Estimates, from a fitted model

For each compound: ML-estimated volume per atom [Å³]; ML-estimated melting temperature [K]; ML-estimated thermal conductivity [W/(m K)]; ML-estimated highest Γ-point phonon frequency [meV]
Ta2AlN0.06C0.94, 14.09, 2521, 36, 84.6
Mg2As1.9P0.1O7, 11.71, 1448, 4.8, 131
NiTiF6, 12.72, 1014, 3.1, 82.4
MgRu2, 15.29, 1718, 19, 40.2
LaZr3F15, 14.28, 1054, 2.2, 79.6
AlC3NO2Br5, 24.8, 430, 1.3, 237
CaSi0.88B0.12Ni2, 16.27, 1383, 27, 60.4
H9SiBr2N4, 11.68, 524, 1.7, 412
VAg2H2F8, 12.23, 543, 0.67, 201
Cs6Ti2CrNiF19, 17.98, 960, 0.9, 77.9
Yb3In, 32.9, 1111, 2.4, 15.4
Li2As2CuO7, 11.99, 1141, 4.1, 121
Nb1.9Ta0.1PbO6, 13.50, 1557, 1.5, 113
CuPb2H2P2Br3, 22.5, 652, 0.66, 193
YbMg6, 25.5, 908, 40, 36.2
Sm2AlGe2, 22.1, 1647, 10, 37.8
O2Se3Cl, 21.7, 445, 1.5, 80.1
MgEu7Br12, 31.8, 1036, 0.79, 23.0
Nb3P4 (space group I-43d), 16.37, 1924, 9, 54.0
CuH6O3Se3Cl, 13.22, 478, 1.1, 336
HgF3Nb5O2Br2N, 16.94, 1357, 1.6, 101
LaCN2Br, 17.19, 1320, 2.3, 244
Ba3TbInO6 (space group R-3c), 17.30, 2011, 1.2, 73.7
Gd3As2Rh, 23.1, 1809, 5.1, 25.3
LiErMgSb2, 25.6, 1429, 2.5, 34.5
Hf2Si3Rh8, 14.22, 2023, 5.4, 46.5
P2Ag2S7H2 (space group Fddd), 19.94, 623, 0.8, 187
KGe2Cu3, 18.56, 956, 23, 31.2
Nb5S4, 16.95, 2000, 11, 49.4
InVSi2O8, 12.38, 1484, 3.9, 140
EuSn2Mo2, 22.4, 1570, 5.1, 29.7
Sr2Ce3Si7 (space group P-62m), 23.1, 1625, 1.7, 49.2